CrCoF6 (space group R-3) by ML-r2SCAN+U and HSE06 → static relative permittivity 5.68
LaNiIO₆ (space group P312) by ML-r2SCAN+U and HSE06 → static relative permittivity 12.6
rubidium scandium oxide Rb₃ScO₃ (space group C2/m) by ML-DFT-r2SCAN → static relative permittivity 8.9
Cs3Sc3NpS8 (space group R-3m) by ML-r2SCAN and r2SCAN+rVV10 → static relative permittivity 12.0
Th2O3S3 (space group Pm) by ML-r2SCAN and r2SCAN+rVV10 → static relative permittivity 14.7
Be₄Cd₃Sn₆HgPb₁₂S₂₆ (space group P6₃/mmc) by ML-DFT-r2SCAN → static relative permittivity 44.8
Cs4HgBr6 (space group R-3c) by ML-r2SCAN and r2SCAN+rVV10 → static relative permittivity 6.6
LiGeSi₂As₃ (space group P6₃/m) by ML-r2SCAN and r2SCAN+rVV10 → static relative permittivity 9.8
orthorhombic lithium titanyl phosphate by ML-r2SCAN, with HSE06's ε∞ → static relative permittivity 12.5
Pb₂Si₁₅O₃₂ (space group P3̄m1) by ML-DFT-r2SCAN → static relative permittivity 9.4
copper zirconium niobium oxide Cu₂Zr₃Nb₂O₁₂ (space group P2₁/c) by ML-DFT-HSE06 → static relative permittivity 22.7
Sr3Sn2 (space group P43212) by ML-DFT-r2SCAN → static relative permittivity 26.2
Na4CuAgP2 (space group C2/m) by ML-r2SCANh → static relative permittivity 13.5
Sc₉Al₄BO₂₁ (space group F222) by ML-PBE0 → static relative permittivity 13.5
Er₃SiAg₃Se₇ (space group P2₁/c) by ML-r2SCAN and PBEsol+U → static relative permittivity 20.9
YC₆As (space group P6₃mc) by ML-DFT-r2SCAN → static relative permittivity 6.6